Estimated by a model fitted to DFT

monoclinic HfO2 [P21/c], F on O's site next to Mo on Hf's site by ML-predicted HSE06 => pair binding energy (F_O(+1) + Mo_Hf(0) → F_O–Mo_Hf(+1)) -0.01 eV
wurtzite AlN, Na on the Al sublattice as a nearest neighbour of W occupying one Al site by ML-HSE06 => energy gain upon Na_Al(-2) + W_Al(+2) → Na_Al–W_Al(0) 2.18 eV